Estimates for ideal, clean interfaces

Within surrogate r2SCAN+rVV10, Ta(111) (Im-3m) on a Co2MnGe(110) (Fm-3m) substrate is found to have a work of separation of 4.4 J/m².

Within surrogate r2SCAN+rVV10, DyH2(110) (Fm-3m) on a Pd2Si(10-10) (P-62m) substrate is found to have a work of separation of 2.4 J/m².

Within surrogate r2SCAN+rVV10, LaZn5(0001) (P6/mmm) on a La4Ti3O12(0001) (R-3) substrate (remark: this method failed a lab check: work of separation) is found to have a work of separation of 1.4 J/m².

LaRu2(100) (Fd-3m) on a Si3Ge(112) (P-4m2) [diamond structure (110)] substrate was studied in surrogate r2SCAN+rVV10 (remark: this method failed a lab check: work of separation), where its work of separation equals 3.2 J/m².

BaAg2(121) (Imma) on a C(0001) (P63/mmc) substrate was studied in surrogate r2SCAN+rVV10, where its work of separation equals 0.5 J/m².

NiB(111) (Cmcm) on a PtIn2(111) (Fm-3m) substrate was studied in surrogate r2SCAN+rVV10, where its work of separation equals 1.7 J/m².

Rh2P(111) (Fm-3m) on a CrB4(100) (Pnnm) substrate was studied in surrogate r2SCAN+rVV10, where its work of separation equals 3.9 J/m².

HfB12(110) (Fm-3m) on an YB12(110) (Fm-3m) substrate was studied in surrogate r2SCAN+rVV10, where its work of separation equals 6.4 J/m².

Within surrogate r2SCAN+rVV10, Sc2C(0001) (P-3m1) on a SnNb2O6(100) (C2/c) substrate (remark: this method failed a lab check: work of separation) is found to have a work of separation of 1.5 J/m².

Ag2ZnSiS4(010) (Pc) on an YNbO4(22-1) (C2/c) substrate was studied in surrogate r2SCAN+rVV10, where its work of separation equals 0.9 J/m².

Within surrogate r2SCAN+rVV10, Cmc21 Bi2SiO5(100) on Fm-3m CdF2(110) is found to have a work of separation of 1.3 J/m².

Within surrogate r2SCAN+rVV10, Rh2P(100) (Fm-3m) on a KMgF3(100) (Pm-3m) substrate (remark: this method failed a lab check: work of separation) is found to have a work of separation of 1.4 J/m².

BeO2H2(001) (P212121) on a NaF(100) (Fm-3m) substrate was studied in surrogate r2SCAN+rVV10, where its work of separation equals 0.4 J/m².

R-3m B13C2(01-12) on Pnma BaBr2(001) was studied in surrogate r2SCAN+rVV10 (remark: this method failed a lab check: work of separation), where its work of separation equals 0.9 J/m².

Within surrogate r2SCAN+rVV10, BaMoO4(001) (I41/a) on an AlP(110) (F-43m) substrate is found to have a work of separation of 0.9 J/m².

Within surrogate r2SCAN+rVV10, LaPt2(110) (Fd-3m) on a Nb2GaC(10-10) (P63/mmc) substrate is found to have a work of separation of 2.3 J/m².